ML-HSE06 + spin-orbit coupling predicts that the Al₀.₆₈₇₅Ga₀.₃₁₂₅As₀.₈₇₅P₀.₁₂₅/Ge heterojunction, (110) orientation, at the in-plane lattice constant of Al₀.₉₃₇₅Ga₀.₀₆₂₅P (remark: this method failed a lab check) has an electron barrier from Al₀.₆₈₇₅Ga₀.₃₁₂₅As₀.₈₇₅P₀.₁₂₅ into Ge of 0.05 eV.
ML-HSE06 + spin-orbit coupling gives the In₀.₅₆₂₅Al₀.₄₃₇₅P/Al₀.₇₅Ga₀.₂₅As heterojunction, (001) orientation, at the in-plane lattice constant of GaAs (remark: this method failed a lab check) an electron barrier from In₀.₅₆₂₅Al₀.₄₃₇₅P into Al₀.₇₅Ga₀.₂₅As of 0.06 eV.
ML-HSE06 + spin-orbit coupling predicts that the InP/Cd₀.₄₃₇₅Mg₀.₅₆₂₅Se heterojunction, (001) orientation, at the in-plane lattice constant of InP (remark: this method failed a lab check) has an electron barrier from InP into Cd₀.₄₃₇₅Mg₀.₅₆₂₅Se of 0.26 eV.
ML-HSE06 + spin-orbit coupling gives the In₀.₀₆₂₅Al₀.₄₃₇₅Ga₀.₅As/Si₀.₈₇₅Ge₀.₁₂₅ heterojunction, (110) orientation, at the in-plane lattice constant of Ge (remark: this method failed a lab check) an electron barrier from In₀.₀₆₂₅Al₀.₄₃₇₅Ga₀.₅As into Si₀.₈₇₅Ge₀.₁₂₅ of -0.62 eV.
ML-HSE06 + spin-orbit coupling gives the In₀.₅Al₀.₁₈₇₅Ga₀.₃₁₂₅As/In₀.₃₁₂₅Al₀.₆₈₇₅As heterojunction, (110) orientation, at the in-plane lattice constant of Ge (remark: this method failed a lab check) an electron barrier from In₀.₅Al₀.₁₈₇₅Ga₀.₃₁₂₅As into In₀.₃₁₂₅Al₀.₆₈₇₅As of 0.25 eV.
ML-HSE06 + spin-orbit coupling gives the Al₀.₀₆₂₅Ga₀.₉₃₇₅P/GaP₀.₈₇₅Sb₀.₁₂₅ heterojunction, (001) orientation, at the in-plane lattice constant of GaAs (remark: this method failed a lab check) an electron barrier from Al₀.₀₆₂₅Ga₀.₉₃₇₅P into GaP₀.₈₇₅Sb₀.₁₂₅ of 0.12 eV.
ML-HSE06 + spin-orbit coupling predicts that the AlAs₀.₈₁₂₅Sb₀.₁₈₇₅/In₀.₁₈₇₅Ga₀.₈₁₂₅Sb heterojunction, (001) orientation, at the in-plane lattice constant of Hg₀.₆₂₅Mg₀.₃₇₅Se (remark: this method failed a lab check) has an electron barrier from AlAs₀.₈₁₂₅Sb₀.₁₈₇₅ into In₀.₁₈₇₅Ga₀.₈₁₂₅Sb of 0.07 eV.
ML-HSE06 + spin-orbit coupling gives In0.8125Ga0.1875As/InAs0.125P0.875 on InP(001) (remark: this method failed a lab check) an electron barrier from In₀.₈₁₂₅Ga₀.₁₈₇₅As into InAs₀.₁₂₅P₀.₈₇₅ of 0.38 eV.
ML-HSE06 + spin-orbit coupling predicts that the In₀.₁₂₅Al₀.₈₇₅As₀.₇₅P₀.₂₅/AlAs heterojunction, (001) orientation, at the in-plane lattice constant of GaAs₀.₈₇₅P₀.₁₂₅ (remark: this method failed a lab check) has an electron barrier from In₀.₁₂₅Al₀.₈₇₅As₀.₇₅P₀.₂₅ into AlAs of 0.01 eV.
ML-HSE06 + spin-orbit coupling gives the InAs₀.₆₂₅P₀.₃₇₅/Al₀.₅₆₂₅Ga₀.₄₃₇₅Sb heterojunction, (001) orientation, at the in-plane lattice constant of In₀.₇₅Al₀.₂₅As (remark: this method failed a lab check) an electron barrier from InAs₀.₆₂₅P₀.₃₇₅ into Al₀.₅₆₂₅Ga₀.₄₃₇₅Sb of 1.04 eV.
ML-HSE06 + spin-orbit coupling predicts that the Zn₀.₄₃₇₅Cd₀.₅₆₂₅Se/Hg₀.₃₁₂₅Cd₀.₆₈₇₅S₀.₈₇₅Se₀.₁₂₅ heterojunction, (001) orientation, at the in-plane lattice constant of Hg₀.₀₆₂₅Cd₀.₉₃₇₅S (remark: this method failed a lab check) has an electron barrier from Zn₀.₄₃₇₅Cd₀.₅₆₂₅Se into Hg₀.₃₁₂₅Cd₀.₆₈₇₅S₀.₈₇₅Se₀.₁₂₅ of -0.56 eV.
ML-HSE06 + spin-orbit coupling predicts that the In₀.₆₂₅Ga₀.₃₇₅As₀.₁₂₅P₀.₈₇₅/Si₀.₉₆₈₇₅Ge₀.₀₃₁₂₅ heterojunction, (110) orientation, at the in-plane lattice constant of Ge (remark: this method failed a lab check) has an electron barrier from In₀.₆₂₅Ga₀.₃₇₅As₀.₁₂₅P₀.₈₇₅ into Si₀.₉₆₈₇₅Ge₀.₀₃₁₂₅ of -0.37 eV.